Estimates, from a fitted model

compound | ML-estimated band gap [eV]
Li2CoSn2.4Ge0.6S8: 1.64
Zn2P3Cl: 1.82
TiCoS3: 0.37
K2SiPd3S6: 1.74
BaZrPd2Se3S4: 1.19
Eu0.4Tl1.6Se3: 0.89
NbAsF10: 6.27
Mn6NiO8: 2.67
Rb3GaS3 (space group P2_1/c, No. 14): 3.48
Gd11Nd5O24: 5.07
Ca3CrSbO3: 1.08
CsGaZnSe3: 2.80
GaP0.25Sb0.75: 0.94
TbAl3Fe4O12: 2.15
AlV(TiO4)2: 3.05
H6TeI6O20: 3.46